{"compound": "In₀.₁₂₅Ga₀.₈₇₅As₀.₅P₀.₅–GaP₀.₈₁₂₅Sb₀.₁₈₇₅ heterointerface, strained to InP (001)", "method": "ML-HSE06 + spin-orbit coupling", "remark": "this method failed a lab check", "hole barrier from the first layer into the second [eV]": -0.14}
{"compound": "Sr₉CaSi₆", "space_group": "I4/m", "system": "Si/Ca site exchange, charge: 0", "method": "ML-DFT (r2SCAN)", "energy to exchange two nearby atoms [eV]": 2.78}